{"compound": "KCaYCl6", "space_group": "No. 163", "method": "ML-r²SCAN+rVV10", "hole mass [m0]": 6.8}
{"compound": "KDyO2", "space_group": "C2/c", "method": "ML-r²SCAN+rVV10, without spin-orbit coupling, averaged at 300 K, over all directions", "mean hole effective mass m_h* [m0]": 3.3}
{"compound": "C10H28Cl4Si4O4", "space_group": "No. 2", "method": "ML-r²SCAN+rVV10", "hole mass [m0]": 10.8}
{"compound": "Lu4Ta11ReO36", "space_group": "No. 1", "method": "ML-DFT (r2SCAN)", "hole mass [m0]": 21.4}
{"compound": "LuSCl", "space_group": "No. 59", "method": "ML-r²SCAN+rVV10", "hole mass [m0]": 0.79}
{"compound": "CuAt2O6", "space_group": "No. 4", "method": "ML-r²SCAN+U", "hole mass [m0]": 7.4}
{"compound": "LiAlTlBH8", "space_group": "No. 2", "method": "ML-DFT (r2SCAN)", "hole mass [m0]": 1.45}
{"compound": "Sn2Mo3Au6S9", "space_group": "Pnma", "method": "ML-r²SCAN+rVV10", "hole mass [m0]": 0.92}
{"compound": "LuMoSbO6", "space_group": "P42nm", "method": "ML-DFT (r2SCAN)", "hole mass [m0]": 9.1}
{"compound": "La6Sc2Mo2S15", "space_group": "P6/mmm", "method": "ML-r²SCAN+rVV10", "hole mass [m0]": 1.83}
{"compound": "MgSi(SO4)3", "space_group": "No. 161", "method": "ML-DFT (r2SCAN)", "hole mass [m0]": 8.2}
{"compound": "La2MnScS6", "space_group": "No. 14", "method": "ML-DFT (r2SCAN)", "hole mass [m0]": 1.77}